Estimates, from a fitted model

ML-estimated band-gap energy [eV]
GaN0.4As0.6, 1.2
LaScCoO4, 3.1
La6K3ClO10, 4.9
TiC2O2N2, 2.9
trigonal S0.8As0.2 [No. 152], 2.3
GaAs0.81Sb0.19, 1.0
SiTe1.9S0.1, 1.5
LiSiTe6, 1.1
Cd14Zn2EuGeS19, 2.5
Sr5In4Te4S7, 2.1
trigonal Ce2Te2Se [No. 164], 1.4
SmHoO3, 5.4
Zn0.714Ga0.039In0.156S, 3.0
HgTl2HfS4, 1.8
Bi1.83In0.17Se3, 0.62
Ta3La6K3Si2O22, 4.7
NiCuO2, 1.7
KY2CuSe4, 1.7
RhYO3, 1.8
In2MnSe2N2, 1.0
Eu2CBr2N2, 2.7
YbSi2FeO7, 2.9
Ta2Tl4S10.45Se0.55, 1.6
PtSrSe3, 1.0
BaSbSn2S6, 1.9
Sr2ZnO2K2Se2, 3.0
orthorhombic LuCu0.9Li0.1S2 [No. 62], 2.4
MgSr2P2, 1.9
AlF0.08C2.92NS2Cl5, 3.9
Cd3As1.7P0.3, 0.12
NbTl3O4, 3.0
Sr1.4Ca3B0.6N4, 1.8